# Approximate values from a learned model for materials that may not exist (not first-principles results)

Compound, Symmetry, Case, Functional, Result
YPaO4, R-3m, (0001)-oriented surface, an ML model of the study of adsorption in HSE06+D4 (starting from r2SCAN's structures), HSE06-D4 adsorption energy of OH 2.22 eV
Mn2Ti3O8, C2/m, (171)-oriented surface, ML-RPBE, N adsorption energy (RPBE) 1.74 eV
Y3Ga3Ge, Imm2, (110) surface, ML-RPBE, O adsorption energy (RPBE) -1.79 eV
Y4ScSb5, I4/m, (001) surface, an ML model of the study of adsorption in HSE06 (starting from r2SCAN's structures), OH adsorption energy (HSE06) -0.38 eV